Estimates, from a fitted model

For each compound: ML-estimated unit-cell parameter a [Å]; ML-estimated enthalpy of formation from the elements [eV/atom]; ML-estimated Debye temperature Θ_D [K]; ML-estimated maximum zone-centre phonon frequency [cm⁻¹]
MgGaCoRh (#225), 5.97 -0.46 414 326
Bi$_3$AlTe$_6$ (#160), 4.79 -0.29 149 240
Mn$_3$SiZn (#221), 5.00 -0.22 472 392
Nd$_{2.52}$Tb$_{0.48}$BiO (#221), 5.46 -1.77 203 293
RbAg$_2$SbSe$_4$ (#121), 7.3 -0.42 148 250
HfC$_{0.9024}$N$_{0.0576}$ (#225), 5.02 -1.14 556 578
YbZnGe (#186), 4.28 -0.63 249 221
I41/amd Ce0.86Gd0.14VO4, 7.7 -3.19 394 871
Mn$_2$Ta$_2$Zn$_2$O$_9$ (#158), 5.32 -2.51 412 804
I-42m CsYH8N2O8, 7.9 -1.06 281 3280
NiH$_{12}$O$_{12}$F$_2$ (#205), 8.2 -0.64 350 2931
Rb$_2$KVCl$_6$ (#225), 10.5 -2.01 184 324
Ti$_{0.3}$V$_{0.7}$S (#194), 3.64 -1.26 473 399
Pr$_3$AlC (#221), 5.06 -0.37 260 349
I4/mmm YbCr2Sb2, 4.17 -0.43 208 239
Sr3CoPbO6 (strontium cobalt lead oxide) (R-3c, no. 167), 9.0 -2.28 343 578
I4/m Cr1.29Au3.71, 5.33 -0.03 192 174
P4/nmm CeSnPt3, 5.19 -0.95 205 214
BP$_{0.96}$Zr$_{0.04}$ (#216), 5.40 -0.54 896 819
Pr$_2$GeI$_2$ (#166), 4.35 -1.42 165 186
LaMg$_2$PbS$_6$ (#123), 5.86 -1.38 278 394
Fm-3m Pt0.95Ru0.05, 4.70 0.05 233 201
I4/mcm NaSrF3, 5.52 -3.70 390 392
SrIn (#123), 4.15 -0.50 189 113
P4/ncc Zr2NiH5, 4.95 -0.51 498 1382
TaTi$_{0.06}$Ir$_{0.94}$Ni$_2$ (#225), 4.74 -0.46 356 251
Co(AlZn)$_2$ (#139), 5.32 -0.29 433 386
CuSiPPd (#129), 5.08 -0.35 315 456
VRu$_2$Y (#225), 6.22 -0.34 350 258
Zr$_2$SP$_2$ (#164), 3.82 -1.57 418 383
MnInGaO$_4$ (#82), 7.7 -2.09 450 676
Fm-3m Ce0.9Sm0.1O1.85, 5.83 -3.80 445 518